Estimated by a model fitted to DFT

We ran ML-estimated r2SCAN+rVV10 on Fm-3m ScSb(100) on Im-3m V(100) and found that its work per unit area to separate the interface into two free surfaces is 3.13 J/m2.
We ran ML-estimated r2SCAN+rVV10 on Ta4N5(001) grown on RbBr(100) (remark: this method failed a lab check: work of separation) and found that its work per unit area to separate the interface into two free surfaces is 0.59 J/m2.